These calculated values have been blurred a little, so none is exact.

The metastable transition level above valence band (+1/0) for H in an interstitial position paired with Si incorporated on the Zr sublattice in monoclinic zirconia (No. 14), according to approximate HSE06, is 4.84 eV.
Approximate r2SCAN | H in an interstitial position paired with H in an interstitial position in h-boron nitride (No. 194) | metastable transition level above valence band (+1/0) | -0.40 eV
If you need the metastable transition level above valence band (+2/+1) for an O vacancy paired with Ga incorporated on the Zn sublattice in wurtzite zinc oxide (No. 186), approximate r2SCAN gives about 0.0 eV.
What does approximate HSE06 give for the metastable transition level above valence band (+3/+2) of As on Si's site next to interstitial Si in diamond cubic Si (Fd-3m)? -0.20 eV.
The entry for a native O interstitial paired with Al incorporated on the Y sublattice in cubic yttrium oxide (No. 206) records the approximate r2SCAN metastable transition level above valence band (+2/+1) as about 0.00 eV.
Going by approximate HSE06, the metastable transition level above valence band (+2/+1) for a P vacancy in 3C-gallium phosphide (remark: v_P can rearrange into a lower defect) should be about 0.22 eV.
